Formula	Symmetry	System	Functional	Remark	Result
cubic IrCoNiAl	F4̄3m	-	ML-r²SCAN	-	elastic constant (C12) 185 GPa
monoclinic Y₂Mg₃Cu₂	C2/m	-	ML-r²SCAN	-	highest plasma frequency 4.63 eV
rhombohedral Cd₃(TaO₄)₂	R3̄m	-	ML-r²SCAN	-	estimated gap slope with log volume -2.44 eV
Ba2(OH)2IBr	P3m1	-	ML-HSE	-	estimated least direct gap with spin-orbit coupling 4.50 eV
AgFe2Se2	Cmcm	-	ML-r²SCAN	-	distance to the next valence band of its spin 0.108 eV
tetragonal YIrCu₂	I4̄m2	-	ML-r²SCAN	-	resistivity times mean free path along worst axis 20.9 ×10⁻¹⁶ Ω m²
Zr3In7Si4	C2/m	-	ML-r²SCAN	-	elastic constant (C13) 54 GPa
rhombohedral Y₈Si₃PS₄	R3̄m	-	ML-r²SCAN	-	sunlight absorbed by an opaque piece 62.7 %
tetragonal LaIrCuSi₂	I4̄m2	-	ML-r²SCAN	-	reflectance (550 nm) 41.7 %
rhombohedral ZnGeO₃	R3c	bromine substituting for oxygen, under the most favorable growth conditions for the defect	ML-r2SCAN with HSE06 band edges	further charges may be stable	formation energy with Fermi level at valence band top (charge 0) 4.79 eV
rhombohedral CaCdTi₂O₆	R3	-	ML-HSE	-	estimated least direct gap 4.84 eV
orthorhombic Er₂Si₂O₇	Pnma	-	ML-r²SCAN	-	isochoric specific heat at 298 K 0.375 J/(g K)
monoclinic BaCoSn₂O₆	C2/c	-	ML-HSE	-	estimated least direct gap 2.53 eV
Mg2Ga2O5	Pbcm	Ga vacancy, in the growth that favours it most	ML-r2SCAN with HSE06 band edges	further charges may be stable	formation energy with Fermi level at valence band top (charge +1) 3.86 eV
rhombohedral ZnCN₂	R3̄m	300 K	ML-r²SCAN	-	median speed (heat carriers) 3.91 km/s
tetragonal Ti₂WAuC	P4/mmm	-	ML-r²SCAN	-	daylight through a 10 nm film 19.8 %
rhombohedral Sr₂Ti₄CuN₄	R3m	-	ML-r²SCAN	-	permittivity at 633 nm (ε1) 0.2
Ag2V5TiB2	P4/m	-	ML-r²SCAN	-	volume 13.0 Å³/atom
triclinic LaVO₄	P1̄	-	ML-r²SCAN	-	estimated least direct gap with spin-orbit coupling 3.75 eV
orthorhombic Sr₂Au₃Ge	Pmm2	-	ML-r²SCAN	-	unscreened plasma energy of free electrons 4.36 eV
triclinic CsRb₃Mn₈H₆F₁₈	P1	-	ML-r2SCAN+U	-	magnetisation 0.009 T
triclinic MgSi₄P₄	P1	-	ML-r²SCAN	-	elastic constant (C44) 45.5 GPa
cubic Ag₃Te	Pm3̄m	-	ML-r²SCAN	-	daylight through a 10 nm film 24.3 %
hexagonal LuInFe₈Si₂	P6/mmm	-	ML-r²SCAN	-	lead of parallel spins over the best other order 24 meV per magnetic atom